Surrogate-model predictions for possibly hypothetical materials:

When non-crystalline Hf–Si–O–N (28.8 at.% Hf, 10.6 at.% Si, 24.2 at.% O and 36.4 at.% N) is calculated with ML-r2SCAN with HSE06's shift (remark: a learned potential made the glass; this method failed a lab check), the estimated Eg (Tauc) is 3.40 eV.
We ran ML-HSE06+SOC on the CdSe/InP0.4375As0.5625 interface on a (001) InAs0.5625P0.4375 substrate (remark: this method failed a lab check) and found that its valence band step from the second layer to the first layer is -0.57 eV.
When Li2GaFe12Si3As (C2/m) is calculated with ML-r2SCAN meta-GGA, the plasma frequency ωp is 3.13 eV.
When the amorphous SiO2/HfO2 interface modified by an oxide layer of 75 at.% Mg and 25 at.% Tl on a cation basis is calculated with ML-r2SCAN meta-GGA (remark: a learned potential made the glass; this method failed a lab check; the HfO2 is largely crystalline), the Vt shift is -0.613 V.
When TaNi6Sn (P4/mmm) is calculated with ML-r2SCAN meta-GGA, the plasma frequency ωp is 2.58 eV.
We ran ML-r2SCAN meta-GGA on BaSb2O(BO3)2 (Pnma) (calculated at 300 K) and found that its κ_lat without phonon-isotope scattering is 1.61 W m-1 K-1.
When Ba3BN3 (P21/m) is calculated with ML-r2SCAN meta-GGA, the effective mass of electrons is 0.62 m_e.
We ran ML-r2SCAN meta-GGA on Mg3Sc/amorphous HfO2 (remark: a learned potential made the glass) and found that its unrelaxed work of separation is 2.31 J/m^2.
We ran ML-r2SCAN+rVV10 on the (1 0 2) facet of Ba2SrAlO (P4/mmm) and found that its surface energy σ is 0.61 J/m^2.
When Nb4V2Ta3N3 (C2/c) is calculated with ML-r2SCAN meta-GGA, the ΔEf is -0.79 eV/atom.
When SiC(11−20) (4H structure) with a Ni(001) overlayer is calculated with ML-r2SCAN+rVV10 with HSE06 band edges, the Ec − EF at the interface is 1.63 eV.
When the (0 0 1) facet of Mo5KB2 (I4/mcm) is calculated with an ML model of the study of adsorption in HSE06+D4 (starting from r2SCAN's structures), the adsorption energy E_ads of CO calculated using HSE06 with the D4 dispersion correction is -1.31 eV.
We ran ML-r2SCAN+rVV10 on the (311) surface of Y6In2N (Fm-3m) and found that its surface energy σ is 1.34 J/m^2.
We ran ML-r2SCAN+rVV10 on bilayer PdPS (remark: this method failed a lab check) and found that its interlayer separation energy is 0.440 J/m^2.
When amorphous Sn32Al31Si22In15 oxide is calculated with ML-r2SCAN+rVV10 (remark: a learned potential made the glass), the mass density (ρ) is 4.75 g/cm3.
When the (1 2 1) facet of ScCAs (Pnma) is calculated with ML-r2SCAN meta-GGA, the vacuum work function is 4.08 eV.